These calculated values have been blurred a little, so none is exact.

With the approximate HSE functional, the (+2/+1) level relative to the valence band maximum for Pt on Si's site next to Se on Si's site in diamond cubic Si (Fd-3m) works out to about -0.3 eV.
Result for a N–Hf defect pair (N_O–Hf_La) in hexagonal La2O3 (No. 164), approximate HSE level, metastable (+1/0) level's depth below the conduction band minimum: 3.56 eV.
The predicted work per unit area to separate the interface without relaxation for crystalline AlTi on top of a-HfSiO4, with 4.5 O/nm² at the interface (remark: a learned potential made the glass), using approximate r²SCAN, is about 1.5 J/m².
Entry for Mg in place of Al or In at the interface of In0.5Al0.5As on InP(001) (0.72×10¹⁴ per cm²): approximate r²SCAN segregation energy E_seg from the In0.5Al0.5As interior = -0.01 eV.
We consider a H–vacancy defect pair (H_i–V_Si) in beta-Si3N4 (remark: v_Si(-4) may not be converged; v_Si can rearrange into a lower defect), for which the approximate r²SCAN E_bind (positive = bound) for V_Si[−4] + H_i[+1] → (V_Si–H_i)[−3] is 5.04 eV.
For a system consisting of HfH2 on top of ZnO(10-10) (remark: this method failed its lab check), the approximate r2SCAN with HSE06 band edges EF − Ev at the interface is about 2.4 eV.
